Rough figures, taken from calculations and perturbed at random

Formula  Symmetry  System  Method  Remark  Result
monoclinic ZrO2  P21/c  extra, interstitial hydrogen atom beside a Nb_Zr substitution  approximate HSE06  -  +1/0 thermodynamic level (from VBM) 3.43 eV
bulk 2H-MoS2  -  Mo vacancy next to an extra, interstitial H atom  approximate HSE06  v_Mo–H_i(-3) may not be converged  E(-2/-3) − E_VBM 1.3 eV
polar orthorhombic HfO2  -  vacant O site  approximate HSE06  -  transition level above valence band (+1/0) 3.93 eV
wurtzite GaN  -  substitutional F on the N sublattice beside Cd on the Ga site  approximate HSE06  -  +1/-1 charge-state transition energy above the VBM 2.61 eV
wurtzite AlN  -  S substituting for N immediately neighbouring O at a site normally held by N  approximate HSE06  -  ε(+2/0) above the valence band maximum 4.63 eV
Hf0.5Zr0.5O2 in hafnia's polar orthorhombic form, with Hf and Zr in alternate (001) planes  -  W_Hf-V_Zr complex  approximate HSE06  some electrons of W_Hf–v_Zr(-7) may be the host's own; W_Hf–v_Zr(-7) may not be converged; a level of W_Hf–v_Zr may be missing  ε(-4/-7) referenced to the valence band edge 4.86 eV
α-Al2O3  -  Ge on Al's site next to Ti on Al's site  approximate HSE06  some electrons of Ge_Al–Ti_Al(-3) may be the host's own  -2/-3 charge-state transition energy above the VBM 8 eV
silicon  -  Au on Si's site next to In on Si's site  approximate HSE06  at or just beyond a band edge in HSE06  ε(+2/+1) − E_V 0.02 eV
cubic diamond (C)  -  first-neighbour pair formed by one O atom in place of a host C atom and S on the C sublattice  approximate HSE06  O_C–S_C(0) has rearranged away from the named sites  ε(+1/0) referenced to the valence band edge 1.91 eV